Neural-network predictions for known or invented materials (not simulated directly).

ML-r²SCAN run on Si(111) contacted by ZrGa₂ finished: interface energy = 0.78 J/m²